Machine-learning estimates, not calculations

Cmcm FeAl6(001) on P-3m1 Ag2F(10-10) was studied in surrogate r²SCAN+rVV10, where its work of separation equals 3.19 J/m².